Machine-learning estimates, not calculations

wurtzite GaN (space group P63mc), interstitial Co next to interstitial N by ML-predicted HSE06 hybrid DFT -> pair binding energy (Co_{i}^{•} + N_{i}^{×} → (Co_{i}–N_{i})^{•}, energy released on pairing) 1.12 eV
theta-Al2O3 (space group C2/m), interstitial Co next to interstitial H by ML-predicted HSE06 hybrid DFT -> pair binding energy (Fermi level at the conduction band minimum, energy released on pairing) 0.07 eV
hafnium oxide (space group Pca21, orthorhombic), Cu replacing Hf neighboring a Co interstitial defect (Cu_{Hf}–Co_{i}) by ML-HSE06 hybrid DFT -> pair binding energy (Cu_{Hf}′′′ + Co_{i}^{×} → (Cu_{Hf}–Co_{i})′′′, energy released on pairing) 1.14 eV
magnesium oxide, Mg vacancy neighboring a Ni interstitial defect (V_{Mg}–Ni_{i}) by surrogate HSE06 hybrid DFT (remark: shallow levels aren't counted) -> ε(+3/+2) − E_v 0.03 eV
4H-SiC (space group P63mc), interstitial F next to interstitial Mn by ML-HSE06 hybrid DFT -> pair binding energy (F_{i}′ + Mn_{i}^{•} → (F_{i}–Mn_{i})^{×}, energy released on pairing) 1.15 eV
aluminum nitride, N vacancy neighboring a Be interstitial defect (V_{N}–Be_{i}) by surrogate HSE06 hybrid DFT (remark: shallow levels aren't counted) -> ε(+3/+2) − E_v 2.3 eV
monoclinic zirconia (space group P21/c, monoclinic), Ag hopping between interstitial positions, q=0 by surrogate HSE06 hybrid DFT -> migration barrier 1.98 eV